formula	space group	system	functional	remark	result
Ca2ScSbO6	P21/c	Li on Ca's site	ML-DD-RSH-CAM	further charges may be stable	acceptor level (0/−1) above E_v 2.0 eV
SiO₂/HfO₂ (amorphous, oxide dipole layer with Sr/Gd = 50/50, Sr + Gd dose: 3.6×10¹⁴ atoms/cm²)	-	-	ML-r2SCAN	a learned potential made the glass; this method failed a lab check; the HfO2 is largely crystalline	threshold voltage shift -0.86 V
orthorhombic VB (010)/tetragonal Bi₂O₂Te (103) Schottky contact, coincidence cell 2	-	-	ML-r²SCAN+rVV10 with HSE06 band edges	this method failed a lab check	φ_Bn -0.5 eV
orthorhombic RbBaNpO₄	Ibam, no. 72	-	ML-r2SCAN	-	hole mass 7 m₀
ZnTaN2	Pmmn	-	ML-r2SCAN	-	predicted energy band gap 0.0 eV
amorphous Ni40Co23B18Sc19	-	-	ML-r2SCAN	a learned potential made the glass	formation energy E_f -0.2 eV per atom
monoclinic KMoO₃F	P2₁/c, no. 14	-	ML-r2SCAN	-	hole mass 9 m₀
rhombohedral PdCoO₂ (0001)/perovskite NdGaO₃ (110) Schottky contact	-	-	ML-r²SCAN+rVV10 with HSE06 band edges	this method failed a lab check; 4f levels left out	φ_Bn 2.9 eV
tetragonal Ba₂Fe₂OS₂F₂	I4/mmm, no. 139	substitutional K impurity at the Ba site	ML-r²SCAN+rVV10 with HSE06 band edges	further charges may be stable	donor level (+1/0) above E_v 0.3 eV
β-Al1.5In0.5O3/β-AlGaO3 on β-Al0.25In0.25Ga1.5O3(001)	-	-	an ML model of a dielectric-dependent hybrid + spin-orbit coupling	this method failed a lab check	band offset CBM(second layer) − CBM(first layer) 0.0 eV
amorphous Sn₀.₉Sr₀.₁O₁.₉ on a 4H-SiC substrate	-	-	ML-r²SCAN with hybrid band edges	a learned potential made the glass; this method failed a lab check	conduction-edge offset (insulator relative to the semiconductor) -1.8 eV
AgBi3B18O33	R3	-	ML-r2SCAN	-	predicted energy band gap 0.9 eV
a-Hg₄S₈₀Sn₁₁Te₅	-	-	ML-r²SCAN+rVV10	a learned potential made the glass	formation energy E_f 0.0 eV per atom
AlAs₀.₄₃₇₅Sb₀.₅₆₂₅/In₀.₄₃₇₅Al₀.₀₆₂₅Ga₀.₅As heterojunction, pseudomorphic on GaAs(001)	-	-	ML-HSE06 + spin-orbit coupling	this method failed a lab check	band offset VBM(first layer) − VBM(second layer) 0.2 eV
triclinic Cs₃PuIn₂Ni₂Br₆Cl₆	P-1, no. 2	-	ML-r²SCAN+U+rVV10	-	hole mass 3 m₀
Ge3P2	P-3m1	(0001) surface	ML-r2SCAN	-	electron work function 4.8 eV
rhombohedral Al₆TeO₁₂	R-3, no. 148	Al vacancy	ML-HSE06	further charges may be stable	acceptor level (0/−1) above E_v 1.8 eV
tetragonal calcium nitride	P-4c2, no. 116	-	ML-r2SCAN	-	bulk modulus K 69 GPa
tetragonal Sc₂Y	I4/mmm, no. 139	-	ML-r2SCAN	-	ρ(300 K) 73 μΩ·cm
orthorhombic Pd₅Pt₆In	Immm, no. 71	-	ML-HSE06	-	predicted energy band gap 0.0 eV
Pr2ZnNiO6	P21/c	neutral O vacancy, O-rich	ML-r²SCAN+U	-	defect formation energy 2.3 eV
triclinic C₁₂H₂₂Co₅O₁₄	P-1, no. 2	-	ML-HSE06	-	predicted energy band gap 4.2 eV
6H-SiC (0001)–Sc₂Sb interface	-	-	ML-r2SCAN	-	specific interfacial energy 1.3 J/m2
Sr₃Co on an amorphous ZrO₂ substrate	-	-	ML-r2SCAN	a learned potential made the glass; this method failed a lab check	effective work function (EWF) 3.5 eV